According to ML-DFT-r2SCAN, orthorhombic AgMg4La2F [Amm2] has a predicted band gap of 0.00 eV.
According to ML-DFT-r2SCAN, tetragonal AgPm2O [P4/nmm] (remark: 4f levels left out) has a predicted band gap of 0.00 eV.
According to ML-DFT-r2SCAN, tetragonal ZnCaC2N4 [I-4] (300 K) has a phonon thermal conductivity of the isotopically pure crystal of 2.35 W m-1 K-1.
At the ML-DFT-r2SCAN level, orthorhombic ScPbNaO4 [Pmc2_1] shows a compression modulus of 110 GPa.
According to ML-r²SCAN+rVV10 and HSE06, orthorhombic YbOBr [Pmma] has a static relative permittivity of 10.5.
At the ML-DFT-r2SCAN level, the rhombohedral Ni8LiO9(0001) surface [R-3] shows a surface energy per unit area of 1.30 J m-2.
According to ML-DFT-r2SCAN, Sc3Pt/HfSiO4 (remark: a learned potential made the glass) has an unrelaxed work of adhesion of 3.04 J m-2.
At the ML-DFT-r2SCAN level, the Pd–Ca exchange defect in tetragonal Pd2Ca4N [I4/mmm] (charge: 0) shows a ΔE for site exchange of a nearby atom pair of 2.79 eV.